Estimated by a model fitted to DFT

Al(001) on Pt-ended PtCoO2(0001) (delafossite structure) by estimated r²SCAN+rVV10 (remark: this method has passed no lab check, and failed one on pairs that react) -> separation work 5.99 J/m2
Pm-3m CoGa(110) on P21/m ZrTe3(10-1) by estimated r²SCAN+rVV10 -> ideal work of separation (W_sep) 1.28 J/m2
film of tetragonal Pb2ZrTiO6 (110) [perovskite (100)] on tetragonal AlInP2 (100) [zincblende (110)] by estimated r²SCAN+rVV10 -> ideal work of separation (W_sep) 1.41 J/m2
P63/mmc PtSn(10-10) on I4/mcm TlInTe2(110) by estimated r²SCAN+rVV10 (remark: this method failed a lab check: work of separation) -> ideal work of separation (W_sep) 1.09 J/m2